Estimates from a network trained on simulations for real and hypothetical materials (not simulated directly).

We ran ML-r²SCAN on Y2Bi2O7 (P21) and found that its electron band mass is 2.68 m₀.
We ran ML-r2SCAN+rVV10 on Ra2AsCl (R-3m) and found that its electron band mass is 0.43 m₀.
When Na5InGe2 (P21/m) is calculated with ML-r²SCAN, the electron band mass is 0.196 m₀.
We ran ML-r²SCAN on La2HfO5 (I41) and found that its electron band mass is 0.78 m₀.
When P18H26Mo4Ru6O14 (P-1) is calculated with ML-r2SCAN+rVV10, the electron band mass is 4.8 m₀.
When ordered La3Gd2I2.5Cl2.5O5 (P63/mmc) is calculated with ML-r2SCAN+U, the electron band mass is 9.7 m₀.
We ran ML-r2SCAN+rVV10 on CaAgBiS3 (P21/m) and found that its electron band mass is 0.44 m₀.
When NaReMo2N6 (R3m) is calculated with ML-r²SCAN, the electron band mass is 1.22 m₀.
When BaAsS3 (P21/c) is calculated with ML-r²SCAN, the electron band mass is 2.01 m₀.
When Mg2TaO4 (C2221) is calculated with ML-r²SCAN, the electron band mass is 3.4 m₀.
We ran ML-r²SCAN on GdInF6 (Fm-3m) and found that its electron band mass is 0.65 m₀.
When SrMoCl6 (C2/m) is calculated with ML-r2SCAN+U, the electron band mass is 3.7 m₀.
We ran ML-r2SCAN+rVV10 on TaAlSi38C40 (Pmm2) and found that its electron band mass is 0.42 m₀.
When BePdSe2 (P42/mmc) is calculated with ML-r2SCAN+rVV10, the electron band mass is 0.45 m₀.
When CaGe18H20C6N6O19 (P-1) is calculated with ML-r2SCAN+rVV10, the electron band mass is 1.75 m₀.
We ran ML-r2SCAN+rVV10 on Sr2BiAlSe5 (Cmc21) and found that its electron band mass is 0.47 m₀.